Within ML-r²SCAN+rVV10, orthorhombic Cs1 Cu1 Gd2 S3 Se1 [Cmcm, orthorhombic] is found to have an enthalpy of formation of -1.88 eV/atom.